Estimates for ideal, clean interfaces

| crystal | method | work of separation [J/m²] |
|---|---|---|
| Cmcm YSi(010) on Fm-3m Au(111) | ML-r²SCAN+rVV10 | 2.53 |
| B3 BeTe(110) covered by cubic RbCl(110) | ML-r²SCAN+rVV10 | 0.19 |